Ni₆As₂W₂O₁₇ [R32, rhombohedral]; ML-r2SCAN+U+rVV10; bulk modulus: 121 GPa
Sn₄HgGeTe₆ [C2, monoclinic]; ML-r2SCAN+rVV10; bulk modulus: 40 GPa
Nb₂₅S₄₈ [Cm, monoclinic]; ML-r²SCAN; bulk modulus: 41 GPa
CsSn₂Ge₃ [Cmcm, orthorhombic]; ML-r²SCAN; bulk modulus: 35 GPa
InSCl [F-43m, cubic]; ML-r2SCAN+rVV10; bulk modulus: 39 GPa
Sr₄Ni₇Ge₆ [Im-3m, cubic]; ML-r²SCAN; bulk modulus: 79 GPa
Mn₃Pd₂₀P₆ [Fm-3m, cubic]; ML-r²SCAN; bulk modulus: 166 GPa
Ca3Zn4Si4As3 [C2/m]; ML-r²SCAN; bulk modulus: 66 GPa